Output of a DFT surrogate for known or invented materials (not simulated directly).

[ML-r2SCAN meta-GGA] Ru2MgLa2 (P4/mbm): spin polarisation of the current = -1 %
[ML-r2SCAN meta-GGA] CuCo3C (Pm-3m): spin polarisation of the current = 15 %
[ML-r2SCAN meta-GGA] InCo3Al2 (P-3m1): spin polarisation of the current = 23 %
[ML-r2SCAN meta-GGA] CuPd9Bi2 (P4/mmm): spin polarisation of the current = 7 %
[ML-r2SCAN meta-GGA] Sn6CuFe (C2/m): spin polarisation of the current = 33 %
[ML-r²SCAN+U] Cr4CaO8 (R-3m): spin polarisation of the current = 100 %
[ML-r2SCAN meta-GGA] Ni14MoPt (P4/mmm): spin polarisation of the current = 25 %
[ML-r2SCAN meta-GGA] In4RuCoSr2 (Amm2): spin polarisation of the current = 21 %